Crystal & Functional & Remark & Mass density (ρ) [g/cc] \\
\hline
amorphous Ge49Ti23Nb17Hf11 oxide & ML-r2SCAN+rVV10 & a learned potential made the glass & 4.46 \\
amorphous Bi55Te45 & ML-r2SCAN+rVV10 & a learned potential made the glass & 7.05 \\
Se$_{0.49}$S$_{0.39}$Si$_{0.12}$ glass & ML-r2SCAN+rVV10 & a learned potential made the glass & 3.06 \\
amorphous W53Zr34Al8Cu5 & ML-r²SCAN & a learned potential made the glass & 12.21 \\
Pb$_{0.63}$In$_{0.23}$Al$_{0.14}$O$_{1.19}$ glass & ML-r2SCAN+rVV10 & a learned potential made the glass & 7.43 \\
glassy Mo$_{0.59}$Ti$_{0.24}$Si$_{0.17}$ & ML-r²SCAN & a learned potential made the glass & 7.74 \\
Ti$_{0.5}$Al$_{0.5}$O$_{1.75}$ glass & ML-r2SCAN+rVV10 & a learned potential made the glass & 3.60 \\
Y$_{0.57}$Hf$_{0.43}$O$_{1.71}$ glass & ML-r2SCAN+rVV10 & a learned potential made the glass & 7.05 \\